cubic GeTe(100)/CuGaSe2(110) / ML-r2SCAN+rVV10 with HSE06 band edges / VBO (GeTe − CuGaSe2): 0.74 eV
AlAs(110)/Ba2ZnAs2(110), lattice match 2 / ML-r2SCAN+rVV10 with HSE06 band edges / VBO (AlAs − Ba2ZnAs2): -1.31 eV
ZnWO4(110)/K3Bi(0001) / ML-r2SCAN+rVV10 with HSE06 band edges / VBO (ZnWO4 − K3Bi): -4.13 eV
Fm-3m ThO2(111) on P63mc Al4SiC4(10-10) / ML-r2SCAN+rVV10 with HSE06 band edges / VBO (ThO2 − Al4SiC4): -3.06 eV
P-3m1 TiS2(0001) on P-3m1 Sm2O2S(0001) / ML-r2SCAN+rVV10 with HSE06 band edges (remark: 4f levels left out) / VBO (TiS2 − Sm2O2S): 0.11 eV
SrF2(111)/Si(100), lattice match 4 / ML-r2SCAN+rVV10 with HSE06 band edges / VBO (SrF2 − Si): -5.84 eV
BaSe(100)/orthorhombic CsPbBr3(010) / ML-r2SCAN+rVV10 with HSE06 band edges / VBO (BaSe − CsPbBr3): -0.06 eV
monoclinic HfO2(10-1)/CsPbF3(110), lattice match 3 / ML-r2SCAN+rVV10 with HSE06 band edges / VBO (HfO2 − CsPbF3): -1.71 eV